All values below are estimates from a machine-learned model of what the named method would give, not calculations or measurements. Some random noise has been added.

For a film of Nb(110) on Ta2C(01-11) (anti-CdI2 structure) with an amount of Mn equivalent to 1.00 ML at the interface (remark: this method has passed no lab check, and failed one on pairs that react), the relaxed interfacial work of separation expected from estimated r2SCAN+rVV10 is 5.3 J/m2.
The estimated r2SCAN prediction for the relaxed film-substrate work of separation of Pb(001) on TaN(110) (rock salt structure) with 1.22 ML of S trapped beneath the film (remark: not checked against measurements) is 0.3 J/m2.
Question: For Mo(110) on SrO-ended cubic perovskite-type SrTiO3(001) with 8.2 S atoms per square nanometre trapped beneath the film (remark: this method failed a lab check: a work of adhesion's change between two substrates), what is the work of separation (relaxed separated slabs minus the joined interface, per unit area, with the impurity on its preferred side) in estimated r2SCAN+rVV10? Answer: 0.8 J/m2.
With the estimated r2SCAN functional, the work of separation for TiAl(101) bonded to YF3(010) (β-YF3 structure) with 0.38 ML of N in between (remark: not checked against measurements) works out to about 0.9 J/m2.
The work of separation (relaxed, with the impurity staying on whichever surface gives the lower energy) that estimated r2SCAN assigns to the interface between Ag(111) and TaN(001) (rock salt structure) containing 0.88 ML of H (remark: not checked against measurements) is 1.0 J/m2.
Note on the Re(0001)/AlN(11-20) (wurtzite structure) interface with 6.2 Cl atoms per square nanometre (remark: not checked against measurements): relaxed adhesion energy (work per area to split the interface, minimized over which surface keeps the impurity) with estimated r2SCAN is 0.3 J/m².
At the estimated r2SCAN level, the work of separation (relaxed, with the impurity staying on whichever surface gives the lower energy) for the Zn(0001)/NbB(111) (CrB structure) boundary decorated with 1.2e15 atoms/cm² of B (remark: not checked against measurements) is 1.84 J/m².
In the case of the Au(111)/YVO4(100) (zircon structure) interface after the addition of 1.3e15 atoms/cm² of B (remark: not checked against measurements), the interfacial work of separation from estimated r2SCAN is 1.05 J/m².
For an interface holding 0.94 ML of O between Au(111) and orthorhombic perovskite-type LaGaO3(010) (remark: this method failed a lab check: a work of adhesion's change between two substrates), estimated r2SCAN+rVV10 gives the work of adhesion (energy per area to part the interface into relaxed surfaces, leaving the impurity where the energy is lower) as 1.0 J/m2.
Estimated r2SCAN predicts the interfacial work of separation (both surfaces relaxed, impurity retained by the one that binds it more strongly) for the interface between Sn(100) and TiSi2(010) (C49 structure) containing 8.0 atoms/nm² of Cr (remark: not checked against measurements) to be 2.54 J/m².
For the interfacial work of separation (both surfaces relaxed, impurity retained by the one that binds it more strongly) of zircon-type ZrSiO4(100) coated with Pt(001), with 8.2 C atoms per square nanometre at the boundary (remark: not checked against measurements), estimated r2SCAN yields 0.5 J/m².
The estimated r2SCAN functional places the work of separation after relaxation for an overlayer of Tl(0001) on ζ-Fe2N-type Mo2C(110) with 1.1e15 atoms/cm² of S at the buried interface (remark: not checked against measurements) at about 0.9 J/m².
Applied to the Re(0001)/anti-anatase-type Mo2N(001) interface with 2/3 ML of N (remark: not checked against measurements), estimated r2SCAN gives the work of separation after relaxation as 3.34 J/m².
Evaluating the relaxed separation work (lower of the values for leaving the impurity on the film or on the substrate) for an interface holding B at a coverage of 0.19 ML between CuZn(110) and Mg-ended KMgF3(001) (cubic perovskite structure) (remark: this method failed a lab check: a work of adhesion's change between two substrates) with estimated r2SCAN+rVV10 gives 0.36 J/m2.
